According to ML-DD-RSH-CAM, substitutional O on the Sb site (OSb) in SbI3 [#148] (remark: further charges may be stable) has a trap level Et − Ev (0/−) of 0.91 eV.
At the ML-r²SCAN with HSE06 band edges level, substitutional Li on the Ca site (LiCa) in Ca2ZnN2 [#139] (remark: further charges may be stable) shows a trap level Et − Ev (0/−) of 0.08 eV.
According to ML-DD-RSH-CAM, O vacancy in YBO2Se [Cmc21] (remark: further charges may be stable) has a trap level Et − Ev (0/−) of 3.99 eV.
At the ML-r²SCAN+rVV10 with HSE06 band edges level, a Se interstitial (Se_i) in ordered Mg0.25Zn0.75Te0.5Se0.5 [#160] (remark: further charges may be stable) shows a trap level Et − Ev (0/−) of 1.50 eV.
According to ML-r²SCAN+rVV10 with HSE06 band edges, substitutional N on the S site (NS) in MoS2 [#160] (remark: further charges may be stable) has a trap level Et − Ev (0/−) of 0.10 eV.
According to ML-r²SCAN with HSE06 band edges, an O vacancy (VO) in LuSO4Br [#29] (remark: further charges may be stable) has a trap level Et − Ev (0/−) of 4.05 eV.
According to ML-DD-RSH-CAM, substitutional Na on the Ba site (NaBa) in Ba3Sr4O7 [#71] (remark: further charges may be stable) has a trap level Et − Ev (0/−) of 1.50 eV.
According to ML-r²SCAN+rVV10 with HSE06 band edges, P on Se's site in CdSe [P63mc] (remark: further charges may be stable) has a trap level Et − Ev (0/−) of 0.50 eV.
According to ML-r²SCAN+rVV10 with HSE06 band edges, substitutional Nb on the Mo site (NbMo) in MoTe2 [#194] (remark: further charges may be stable) has a trap level Et − Ev (0/−) of 0.15 eV.
According to ML-DD-RSH-CAM, a Hg vacancy (VHg) in HgGa2Se4 [#82] (remark: further charges may be stable) has a trap level Et − Ev (0/−) of 0.65 eV.
At the ML-DD-RSH-CAM level, antisite N on the O sublattice (NO) in CaGa3ON3 [#1] (remark: further charges may be stable) shows a trap level Et − Ev (0/−) of 1.12 eV.
According to ML-DFT-HSE06, substitutional N on the S site (NS) in IrPS [#198] (remark: further charges may be stable) has a trap level Et − Ev (0/−) of 0.54 eV.
At the ML-r²SCAN+rVV10 with HSE06 band edges level, Na on Ca's site in CaNaSbTe3 [I4/mmm] (remark: further charges may be stable) shows a trap level Et − Ev (0/−) of 0.00 eV.
At the ML-DFT-HSE06 level, substitutional Ge on the Si site (GeSi) in Cu2ZnSiTe2S2 [#5] (remark: further charges may be stable) shows a trap level Et − Ev (0/−) of 1.36 eV.
At the ML-DD-RSH-CAM level, N on O's site in YZrO2(O2) [Cm] (remark: further charges may be stable) shows a trap level Et − Ev (0/−) of 3.65 eV.
According to ML-r²SCAN with HSE06 band edges, a vanadium vacancy (Vac_V) in Na3VSe4 [#215] (remark: further charges may be stable) has a trap level Et − Ev (0/−) of 1.64 eV.
According to ML-DFT-HSE06, interstitial H in SrCuSeF [P4/nmm] (remark: further charges may be stable) has a trap level Et − Ev (0/−) of 1.29 eV.
According to ML-DFT-HSE06, substitutional Li on the Be site (LiBe) in SrBe2N2 [#140] (remark: further charges may be stable) has a trap level Et − Ev (0/−) of 0.78 eV.
At the ML-DFT-HSE06 level, substitutional N on the Se site (NSe) in ordered ZnTe0.75Se0.25 [#215] (remark: further charges may be stable) shows a trap level Et − Ev (0/−) of 0.08 eV.
According to ML-DFT-HSE06, substitutional As on the Te site (AsTe) in PbTe [#225] (remark: further charges may be stable) has a trap level Et − Ev (0/−) of 0.00 eV.
At the ML-r²SCAN with HSE06 band edges level, an O vacancy (VO) in titanite-type CaAlTaO5 (remark: further charges may be stable) shows a trap level Et − Ev (0/−) of 5.11 eV.
According to ML-DFT-HSE06, substitutional C on the N site (CN) in Ba4MgSi2N6 [#70] (remark: further charges may be stable) has a trap level Et − Ev (0/−) of 1.18 eV.
According to ML-DD-RSH-CAM, Mg on Sc's site in ScSbSe3 [C2/c] (remark: further charges may be stable) has a trap level Et − Ev (0/−) of 0.01 eV.
At the ML-DFT-HSE06 level, C on As's site in Mg3In6Sn2GeAs12 [I-42m] (remark: further charges may be stable) shows a trap level Et − Ev (0/−) of 0.01 eV.
At the ML-r²SCAN with HSE06 band edges level, Zn on Sb's site in CaSb2O6 [P-31m] (remark: further charges may be stable) shows a trap level Et − Ev (0/−) of 2.07 eV.
According to ML-r²SCAN with HSE06 band edges, Ti on Ge's site in RuGe [P213] (remark: further charges may be stable) has a trap level Et − Ev (0/−) of 0.40 eV.
According to ML-DFT-HSE06, an O vacancy (VO) in RaSi4O9 [#150] (remark: further charges may be stable) has a trap level Et − Ev (0/−) of 6.00 eV.
At the ML-r²SCAN+rVV10 with HSE06 band edges level, Zr on Ac's site in Ac2SnS5 [Pbam] (remark: further charges may be stable) shows a trap level Et − Ev (0/−) of 0.88 eV.
At the ML-r²SCAN with HSE06 band edges level, substitutional N on the O site (NO) in Bi25GaO39 [#1] (remark: further charges may be stable) shows a trap level Et − Ev (0/−) of 0.96 eV.
At the ML-r²SCAN with HSE06 band edges level, an O vacancy (VO) in PbGe7O16 [#71] (remark: further charges may be stable) shows a trap level Et − Ev (0/−) of 2.71 eV.
At the ML-r²SCAN with HSE06 band edges level, substitutional N on the Se site (NSe) in ordered AgGaSe0.5S1.5 [#5] (remark: further charges may be stable) shows a trap level Et − Ev (0/−) of 0.47 eV.
At the ML-r²SCAN with HSE06 band edges level, a P interstitial (P_i) in ordered AlAs0.25P0.75 [#215] (remark: further charges may be stable) shows a trap level Et − Ev (0/−) of 1.40 eV.